Output of a DFT surrogate for materials that may not exist (not first-principles results)

Calculations on the LaScO3/LaGa0.25Sc0.75O3 heterojunction, coherently strained to (001)-oriented CaZrO3 with an ML model of a dielectric-dependent hybrid+SOC (remark: this method failed a lab check) yield an Ev(LaScO3) - Ev(LaGa0.25Sc0.75O3) of -0.02 eV.
With an ML model of a dielectric-dependent hybrid+SOC, we obtain for the β-Al1.5Ga0.5O3/β-Ga2O3 heterojunction, coherently strained to (001)-oriented β-Ga2O3 (remark: this method failed a lab check) an Ev(β-Al1.5Ga0.5O3) - Ev(β-Ga2O3) of -0.26 eV.
With an ML model of a dielectric-dependent hybrid+SOC, we obtain for the β-In0.5Ga1.5O3/β-Al0.25In0.25Ga1.5O3 heterojunction, coherently strained to (010)-oriented β-Al0.75In0.25GaO3 (remark: this method failed a lab check) an Ev(β-In0.5Ga1.5O3) - Ev(β-Al0.25In0.25Ga1.5O3) of 0.04 eV.
With an ML model of a dielectric-dependent hybrid+SOC, we obtain for the β-In0.25Ga1.75O3/β-AlIn0.5Ga0.5O3 heterojunction, coherently strained to (010)-oriented β-Al0.5In0.25Ga1.25O3 (remark: this method failed a lab check) an Ev(β-In0.25Ga1.75O3) - Ev(β-AlIn0.5Ga0.5O3) of 0.02 eV.
With an ML model of a dielectric-dependent hybrid+SOC, we obtain for the β-Al0.25In0.25Ga1.5O3/β-Sc2O3 heterojunction, coherently strained to (−201)-oriented β-AlIn0.25Ga0.75O3 (remark: this method failed a lab check) an Ev(β-Al0.25In0.25Ga1.5O3) - Ev(β-Sc2O3) of 0.05 eV.
Calculations on β-Al0.5Ga1.5O3/β-Al0.75In0.25GaO3 on β-In0.5Ga1.5O3(010) with an ML model of a dielectric-dependent hybrid+SOC (remark: this method failed a lab check) yield an Ev(β-Al0.5Ga1.5O3) - Ev(β-Al0.75In0.25GaO3) of 0.09 eV.
Calculations on the CaSnO3/NaSbO3 heterojunction, coherently strained to (001)-oriented LaGa0.5Sc0.5O3 with an ML model of a dielectric-dependent hybrid+SOC (remark: this method failed a lab check) yield an Ev(CaSnO3) - Ev(NaSbO3) of -0.03 eV.
Calculations on the PbTiO3/PbZr0.25Ti0.75O3 heterojunction, coherently strained to (001)-oriented KSbO3 with an ML model of a dielectric-dependent hybrid+SOC (remark: this method failed a lab check) yield an Ev(PbTiO3) - Ev(PbZr0.25Ti0.75O3) of 0.11 eV.
With an ML model of a dielectric-dependent hybrid+SOC, we obtain for the CaHfO3/Ba0.5Ca0.5SnO3 heterojunction, coherently strained to (001)-oriented LaYO3 (remark: this method failed a lab check) an Ev(CaHfO3) - Ev(Ba0.5Ca0.5SnO3) of 0.21 eV.
Calculations on the β-Al1.5In0.5O3/β-Al0.75In0.25GaO3 heterojunction, coherently strained to (001)-oriented β-Ga2O3 with an ML model of a dielectric-dependent hybrid+SOC (remark: this method failed a lab check) yield an Ev(β-Al1.5In0.5O3) - Ev(β-Al0.75In0.25GaO3) of -0.24 eV.
With an ML model of a dielectric-dependent hybrid+SOC, we obtain for the AgNbO3/Ca0.5Pb0.5Hf0.5Ge0.5O3 heterojunction, coherently strained to (001)-oriented KSbO3 (remark: this method failed a lab check) an Ev(AgNbO3) - Ev(Ca0.5Pb0.5Hf0.5Ge0.5O3) of -0.25 eV.
Calculations on the LaGaO3/Na0.5Ag0.5TaO3 heterojunction, coherently strained to (001)-oriented SrTiO3 with an ML model of a dielectric-dependent hybrid+SOC (remark: this method failed a lab check) yield an Ev(LaGaO3) - Ev(Na0.5Ag0.5TaO3) of -0.56 eV.
Calculations on the AgTaO3/KNbO3 heterojunction, coherently strained to (001)-oriented SrZr0.5Sn0.5O3 with an ML model of a dielectric-dependent hybrid+SOC (remark: this method failed a lab check) yield an Ev(AgTaO3) - Ev(KNbO3) of 0.23 eV.
With an ML model of a dielectric-dependent hybrid+SOC, we obtain for the SrZr0.25Hf0.75O3/Ba0.5Pb0.5TiO3 heterojunction, coherently strained to (001)-oriented SrTiO3 (remark: this method failed a lab check) an Ev(SrZr0.25Hf0.75O3) - Ev(Ba0.5Pb0.5TiO3) of -1.44 eV.
Calculations on the β-Al0.25In0.25Ga1.5O3/β-AlGaO3 heterojunction, coherently strained to (010)-oriented β-Al1.25In0.5Ga0.25O3 with an ML model of a dielectric-dependent hybrid+SOC (remark: this method failed a lab check) yield an Ev(β-Al0.25In0.25Ga1.5O3) - Ev(β-AlGaO3) of 0.01 eV.
With an ML model of a dielectric-dependent hybrid+SOC, we obtain for the β-Al1.5In0.25Ga0.25O3/β-Al0.25In0.25Ga1.5O3 heterojunction, coherently strained to (010)-oriented β-Ga2O3 (remark: this method failed a lab check) an Ev(β-Al1.5In0.25Ga0.25O3) - Ev(β-Al0.25In0.25Ga1.5O3) of -0.20 eV.